Machine-learning estimates for known or invented materials:

| compound | space group | system | functional | remark | (0/1-) CTL above the VBM [eV] |
|---|---|---|---|---|---|
| CuScO2 | R-3m | Co on Cu's site | ML-HSE06 | further charges may be stable | 2.95 |
| InSbS3 | Pnma, orthorhombic | point defect In_Sb | ML-HSE06 | further charges may be stable | 1.77 |